compound & space group & functional & hole DOS mass m$_{dh}$ [m_e] \\
\hline
Cs28V7AgS2Cl36 & I4 & ML-r2SCAN+rVV10 & 18.1 \\
Sr$_{2}$TiO(VO$_{4}$)$_{2}$ & Cc, no. 9 & ML-r2SCAN meta-GGA & 7.5 \\
rubidium lithium chromium hydride (Rb$_{2}$LiCrH$_{6}$) & P$\bar{3}$m1, no. 164 & ML-r2SCAN meta-GGA & 42 \\
C$_{12}$H$_{8}$ClNO$_{5}$S & P$\bar{1}$, no. 2 & ML-r2SCAN+rVV10 & 7.9 \\
MnGa$_{2}$Br$_{2}$Cl$_{6}$ & P$\bar{3}$, no. 147 & ML-r2SCAN+rVV10 & 10.2 \\
potassium scandium titanium sulfide (K$_{3}$Sc$_{3}$TiS$_{8}$) & P$\bar{4}$, no. 81 & ML-r2SCAN meta-GGA & 1.84 \\
UGa2I4Cl2 & Cmcm & ML-r2SCAN+rVV10 & 1.79 \\
TlCdO2Br & P21/m & ML-r2SCAN+rVV10 & 4.7 \\
cesium chromium selenide (Cs$_{2}$Cr$_{4}$Se$_{13}$) & P2$_{1}$/c, no. 14 & ML-r2SCAN meta-GGA & 3.29 \\
NaTlRuBr6 & P312 & ML-r2SCAN+rVV10 & 6.9 \\
C$_{13}$H$_{13}$N$_{3}$O$_{3}$ & P$\bar{1}$, no. 2 & ML-r2SCAN+rVV10 & 8.4 \\
Au1 Br4 Cs1 & No. 15 & ML-r2SCAN+rVV10 & 6.6 \\
holmium sodium selenide (HoNaSe$_{2}$) & I4$_{1}$md, no. 109 & ML-r2SCAN meta-GGA & 1.41 \\
Gd3Au3Sb4 & P-1 & ML-r2SCAN+rVV10 & 2.12 \\
S11H13Br2N3Fe & P-1 & ML-r2SCAN+rVV10 & 8.3 \\
C8H12I2O4 & P21/c & ML-r2SCAN+rVV10 & 7.2 \\
lutetium tin oxide (Lu$_{2}$SnO$_{4}$) & C2/c, no. 15 & ML-r2SCAN+rVV10 & 2.70 \\
Cs$_{2}$MnBr$_{3}$I & P$\bar{1}$, no. 2 & ML-r2SCAN+U+rVV10 & 5.8 \\
germylrubidium (RbGeH$_{3}$) & P2$_{1}$/m, no. 11 & ML-r2SCAN meta-GGA & 1.84 \\
Ba2PbGeO5 & Pbcn & ML-r2SCAN meta-GGA & 6.2 \\
sodium holmium molybdenum oxide (NaHoMo$_{2}$O$_{8}$) & P2/c, no. 13 & ML-r2SCAN meta-GGA & 5.2 \\
cesium rubidium gold oxide (Cs$_{2}$Rb$_{3}$AuO$_{6}$) & C2/m, no. 12 & ML-r2SCAN meta-GGA & 10.0 \\
NiTeMnO$_{4}$ & Imma, no. 74 & ML-r2SCAN+U & 4.3 \\
Sc2ZnO4 & Cmce & ML-r2SCAN meta-GGA & 2.47 \\
Cu2(OH)3Cl & Pnma & ML-r2SCAN meta-GGA & 6.7 \\
Fr2TeS2 & Immm & ML-r2SCAN+rVV10 & 2.77 \\
magnesium scandium vanadium sulfide (MgScVS$_{4}$) & Imma, no. 74 & ML-r2SCAN meta-GGA & 4.0 \\
α-magnesium sulfate & - & ML-r2SCAN+U & 4.7 \\
C$_{17}$H$_{19}$GeO$_{2}$ & P$\bar{1}$, no. 2 & ML-r2SCAN+rVV10 & 8.2 \\
CdSO4 & P21/m & ML-r2SCAN+U+rVV10 & 4.5 \\
BaSrGdWO6 & C2/m & ML-r2SCAN+U & 6.8 \\
Fr3La3Ta4Sb2O21 & Pmc21 & ML-r2SCAN meta-GGA & 7.4 \\